| Compound | Space group | System | Functional | Result |
|---|---|---|---|---|
| CaRu2AsP | I4mm | (001) surface | ML-r2SCAN | E_ads(H) from r2SCAN -0.1 eV |
| NiSi35C36 | P3m1, No. 156 | (01-11) surface | ML-RPBE | DFT-RPBE adsorption energy E_ads of H -1.1 eV |
| H3SnN2 | P63/mmc, No. 194 | (10-10) surface | ML-RPBE | DFT-RPBE adsorption energy E_ads of H 0.1 eV |
| Ni3ZnCa2Sr4 | R-3m, No. 166 | (10-11) surface | ML-RPBE | DFT-RPBE adsorption energy E_ads of O -2.0 eV |